Neural-network predictions for materials that may not exist (not simulated directly)

Crystal	Space group	Functional	Remark	Result
Zn3Ni12Nb	P4/mmm, #123	ML-DFT-r2SCAN	-	predicted Eg 0.00 eV
amorphous Se50Y50 oxide	-	an ML model of a learned potential	-	density 4.41 g/cm3
GdCoGe3Pd3C2	P4/mbm, #127	ML-DFT-r2SCAN	-	plasma frequency 3.19 eV
MgSe/CdS0.8125Se0.1875 on InP(001)	-	ML-HSE06 with spin–orbit coupling	this method failed a lab check	valence band lineup (MgSe measured from CdS0.8125Se0.1875) -0.38 eV